Learned estimates of DFT results.

Within ML-r2SCAN with HSE06 band edges, β-Ga2O3(-201) covered by diiridium phosphide (remark: this method failed a lab check) is found to have an Ec − EF at the interface of 0.54 eV. Within ML-r2SCAN, orthorhombic AgBa2HO3 [No. 71] is found to have an effective mass of a hole (m*h) of 0.97 m_0. Within ML-r2SCAN+U, triclinic Pb2In2Bi4O11 [No. 1] is found to have a B0 of 54 GPa. Within ML-r2SCAN+rVV10 with HSE06 band edges, the Al2SiO5(001) (andalusite type)/tin(100) interface is found to have an Ec − EF at the interface of 3.49 eV. Cs4Bi3SbPd2Se10 [P-1] was studied in ML-r2SCAN+rVV10, where its heat of formation equals -0.78 eV/atom. lanthanum in ruthenium at 450 K was studied in ML-r2SCAN, where its GB segregation free energy equals -1.63 eV. Within ML-r2SCAN+rVV10, KFe5H7C2O5 [Cc] is found to have an effective mass of a hole (m*h) of 19.6 m_0. Within ML-r2SCAN+rVV10, the niobium monoboride (111) (CrB type)/bismuth(0001) interface (remark: this method failed a lab check) is found to have a reversible work per unit area to separate the interface into two free surfaces of 1.32 J/m^2.